# Approximate values from a learned model for known or invented materials (not first-principles results)

When TiIr/O-terminated diamond (001) is calculated with ML-r²SCAN with HSE06 band edges (remark: this method failed a lab check), the n-SBH is 3.23 eV. We ran ML-r²SCAN with HSE06 band edges on Mo2N/c-BN (110) (remark: this method failed a lab check) and found that its n-SBH is 3.34 eV. When TiZn2/Si (111), with Mg segregated at the interface is calculated with ML-r²SCAN with HSE06 band edges (remark: this method failed a lab check), the n-SBH is 0.36 eV. We ran ML-r²SCAN with HSE06 band edges on Ti3AlC2/β-Ga2O3 (100) (remark: this method failed a lab check) and found that its n-SBH is 0.02 eV. We ran ML-r²SCAN with HSE06 band edges on NbN/AlGaAs2 (110) (remark: this method failed a lab check) and found that its n-SBH is 0.98 eV. When ScSi on AlN(10-10) is calculated with ML-r²SCAN with HSE06 band edges (remark: this method failed a lab check), the n-SBH is 2.44 eV. We ran ML-r²SCAN with HSE06 band edges on Ni2P/Ge (110) (remark: this method failed a lab check) and found that its n-SBH is 0.58 eV. We ran ML-r²SCAN with HSE06 band edges on ErS on Ge(001) (remark: this method failed a lab check; 4f levels left out) and found that its n-SBH is 0.64 eV. When V3Pt on Si(111) is calculated with ML-r²SCAN with HSE06 band edges (remark: this method failed a lab check), the n-SBH is 0.50 eV. We ran ML-r²SCAN with HSE06 band edges on RhSi on ZnO(10-10) (remark: this method failed a lab check) and found that its n-SBH is -0.07 eV. We ran ML-r²SCAN with HSE06 band edges on PdSn4 on 3C-SiC(110) (remark: this method failed a lab check) and found that its n-SBH is 0.65 eV. When Ti5Te4/ZnTe (110) is calculated with ML-r²SCAN with HSE06 band edges (remark: this method failed a lab check), the n-SBH is 1.13 eV. When TiGa3/SiGe (001) is calculated with ML-r²SCAN with HSE06 band edges (remark: this method failed a lab check), the n-SBH is 0.57 eV. When NbS/GaN (000-1) is calculated with ML-r²SCAN with HSE06 band edges (remark: this method failed a lab check), the n-SBH is 1.00 eV. When Ti3Pt/diamond (111) is calculated with ML-r²SCAN with HSE06 band edges (remark: this method failed a lab check), the n-SBH is 3.85 eV. When NbB/GaAs (110) is calculated with ML-r²SCAN with HSE06 band edges (remark: this method failed a lab check), the n-SBH is 0.54 eV. We ran ML-r²SCAN with HSE06 band edges on Y2C/SiGe (001) (remark: this method failed a lab check) and found that its n-SBH is 0.32 eV. When TiCu2Al/GaN (10-10) is calculated with ML-r²SCAN with HSE06 band edges (remark: this method failed a lab check), the n-SBH is 0.66 eV. When CuAl on Si(001) is calculated with ML-r²SCAN with HSE06 band edges (remark: this method failed a lab check), the n-SBH is 0.51 eV. When MgEr/Si (110) is calculated with ML-r²SCAN with HSE06 band edges (remark: this method failed a lab check; 4f levels left out), the n-SBH is 0.36 eV. We ran ML-r²SCAN with HSE06 band edges on TiB/Si (111), with Te segregated at the interface (remark: this method failed a lab check) and found that its n-SBH is 0.26 eV. We ran ML-r²SCAN with HSE06 band edges on PtGe/SiGe (110) (remark: this method failed a lab check) and found that its n-SBH is 0.86 eV. When ScGa/ZnO (10-10) is calculated with ML-r²SCAN with HSE06 band edges (remark: this method failed a lab check), the n-SBH is -0.38 eV. We ran ML-r²SCAN with HSE06 band edges on TiZn2/AlSb (001) (remark: this method failed a lab check) and found that its n-SBH is 0.97 eV. When Lu5Si3/Si (110) is calculated with ML-r²SCAN with HSE06 band edges (remark: this method failed a lab check), the n-SBH is 0.34 eV. When W5Si3 on 4H-SiC(0001) is calculated with ML-r²SCAN with HSE06 band edges (remark: this method failed a lab check), the n-SBH is 1.42 eV. We ran ML-r²SCAN with HSE06 band edges on YGa6/AlGaN2 (10-10) (remark: this method failed a lab check) and found that its n-SBH is 1.69 eV. When Os/GaN (0001) is calculated with ML-r²SCAN with HSE06 band edges (remark: this method failed a lab check), the n-SBH is 1.89 eV. We ran ML-r²SCAN with HSE06 band edges on Ni3Sn4 on InAlAs2(001) (remark: this method failed a lab check) and found that its n-SBH is 0.62 eV. When Ni4B3/β-Ga2O3 (-201) is calculated with ML-r²SCAN with HSE06 band edges (remark: this method failed a lab check), the n-SBH is 0.14 eV. When YPd3/AlGaSb2 (001) is calculated with ML-r²SCAN with HSE06 band edges (remark: this method failed a lab check), the n-SBH is 0.43 eV. When Be2Fe/InAlAs2 (001) is calculated with ML-r²SCAN with HSE06 band edges (remark: this method failed a lab check), the n-SBH is 0.47 eV.